Machine-learning estimates, not calculations

Within ML-HSE06, Na on Hf's site next to interstitial H in monoclinic HfO2 is found to have a binding energy when E_F lies at the conduction band's bottom of -0.29 eV.